ZnTe₀.₀₆₂₅S₀.₉₃₇₅–AlP heterointerface on a (001) AlP substrate / ML-HSE06 with spin–orbit coupling (remark: this method failed a lab check) / valence band offset Ev(first layer) − Ev(second layer): -0.17 eV
In0.0625Al0.625Ga0.3125As/In0.1875Al0.1875Ga0.625As on AlAs0.375Sb0.625(001) / ML-HSE06 with spin–orbit coupling (remark: this method failed a lab check) / valence band offset Ev(first layer) − Ev(second layer): -0.19 eV
AlP₀.₂₅As₀.₇₅–GaP heterointerface on a (001) AlP₀.₉₃₇₅Sb₀.₀₆₂₅ substrate / ML-HSE06 with spin–orbit coupling (remark: this method failed a lab check) / valence band offset Ev(first layer) − Ev(second layer): -0.17 eV
Ga₀.₉₃₇₅Al₀.₀₆₂₅N–Ga₀.₇₅In₀.₂₅N heterointerface on a (0001) GaN substrate / ML-HSE06 with spin–orbit coupling (remark: this method failed a lab check) / valence band offset Ev(first layer) − Ev(second layer): -0.34 eV
Mg₀.₉₃₇₅Hg₀.₀₆₂₅S–GaAs heterointerface on a (001) InP substrate / ML-HSE06 with spin–orbit coupling (remark: this method failed a lab check) / valence band offset Ev(first layer) − Ev(second layer): -2.09 eV
CdSe₀.₁₂₅S₀.₈₇₅–InP₀.₆₂₅As₀.₃₇₅ heterointerface on a (001) InP substrate / ML-HSE06 with spin–orbit coupling (remark: this method failed a lab check) / valence band offset Ev(first layer) − Ev(second layer): -1.03 eV
InP₀.₁₈₇₅As₀.₈₁₂₅–In₀.₅Al₀.₅As₀.₆₈₇₅Sb₀.₃₁₂₅ heterointerface on a (001) InP substrate / ML-HSE06 with spin–orbit coupling (remark: this method failed a lab check) / valence band offset Ev(first layer) − Ev(second layer): -0.14 eV
Ga₀.₇₅Al₀.₂₅As–Ga₀.₄₃₇₅In₀.₅₆₂₅As heterointerface on a (001) GaAs substrate / ML-HSE06 with spin–orbit coupling (remark: this method failed a lab check) / valence band offset Ev(first layer) − Ev(second layer): -0.34 eV
Ge–ZnTe₀.₁₈₇₅Se₀.₈₁₂₅ heterointerface on a (001) ZnSe substrate / ML-HSE06 with spin–orbit coupling (remark: this method failed a lab check) / valence band offset Ev(first layer) − Ev(second layer): 1.14 eV
Cd₀.₃₁₂₅Zn₀.₆₈₇₅Se–Al₀.₇₅In₀.₂₅As heterointerface on a (001) GaAs substrate / ML-HSE06 with spin–orbit coupling (remark: this method failed a lab check) / valence band offset Ev(first layer) − Ev(second layer): -0.54 eV
Si0.8125Ge0.1875/Si0.78125Ge0.21875 on Ge(110) / ML-HSE06 with spin–orbit coupling (remark: this method failed a lab check) / valence band offset Ev(first layer) − Ev(second layer): -0.01 eV
Ga₀.₅In₀.₅P–Al₀.₆₂₅Ga₀.₃₇₅As₀.₈₁₂₅P₀.₁₈₇₅ heterointerface on a (110) GaP substrate / ML-HSE06 with spin–orbit coupling (remark: this method failed a lab check) / valence band offset Ev(first layer) − Ev(second layer): -0.01 eV